{"compound": "triclinic Sr2AlTiSi2O9F", "space_group": "No. 1", "method": "ML-r²SCAN", "∂Eg/∂p [meV/GPa]": 26}
{"compound": "trigonal MgGeBi2", "space_group": "No. 156", "method": "ML-r2SCAN+rVV10", "interband imaginary permittivity ε″ at 0.5 eV": 13.3}